Estimates, from a fitted model

For each compound: ML-estimated Debye temperature [K]; ML-estimated highest optical mode frequency [cm⁻¹]; ML-estimated elastic modulus [GPa]; ML-estimated total thermal conductivity [W m⁻¹ K⁻¹]; ML-estimated isotropic shear modulus [GPa]
C0.8N0.2: 639, 1901, 117, 63, 48.5
intermetallic LaHf4Zn: 206, 190, 97, 6.4, 36.3
GdSbTe: 225, 173, 86, 8.9, 34.4
nickel aluminum carbide Ni2AlC: 447, 634, 188, 25.6, 72
Eu10Hf6O27: 381, 684, 186, 4.31, 70
intermetallic Co4Pd: 409, 264, 210, 94, 78
molybdenum tantalum telluride Mo0.8Ta0.2Te2: 178, 273, 62, 3.99, 24.6
SGa5Fe: 319, 326, 122, 2.29, 47.6
lanthanum palladium antimonide LaPd4Sb12: 219, 188, 90, 5.8, 33.0
ErFeMg4: 315, 281, 77, 16.9, 31.0
intermetallic YVIr11: 335, 255, 370, 22.0, 140
LaBSTeO: 190, 1406, 36.3, 1.90, 13.8
intermetallic BaY13: 212, 153, 50.1, 4.38, 20.2
SiF3.95Cl0.05: 240, 956, 18.7, 2.68, 8.2
Ba6Te5Se: 175, 119, 47.8, 2.85, 19.0
BaGeBiO: 179, 458, 58, 4.08, 22.1
NaEuBi: 170, 149, 43.8, 1.61, 18.7
RhScSe: 308, 250, 132, 3.38, 49.8
intermetallic Er4AuCd: 191, 161, 79, 6.0, 29.6
YbTeRh: 209, 173, 96, 4.35, 36.2
iridium cobalt telluride Ir0.9114Co0.0186Te2: 226, 206, 118, 8.0, 45.5
iridium gallium rhodium selenide Ir0.58Ga0.018Rh0.342Se2: 235, 263, 111, 3.47, 43.4
strontium chromium iron arsenide SrCrFeAs2: 252, 285, 82, 2.75, 32.3
Li2Pd3Ge: 250, 407, 89, 32.8, 32.5